Estimates, from a fitted model

For each compound: ML-estimated band gap [eV]; ML-estimated melting point [K]; ML-estimated characteristic Debye temperature [K]; ML-estimated polycrystalline Young's modulus [GPa]
ZnMn₀.₉₂Ba₀.₀₈Al₄Se₈: 3.16 1400 259 56
RuTeCl: 0.93 1100 247 90
Hf₀.₂Si₀.₈Se₃: 1.57 890 172 25
SrMg2P1.9Sb0.1: 1.94 1800 410 100
AgSr₂Nb₃O₁₀: 3.20 1700 412 150
Hg₄SnSe₆: 0.84 930 145 38
CaY₈Si₆PtO₂₆: 3.70 2000 542 180
AuTeBr7: 1.92 390 105 14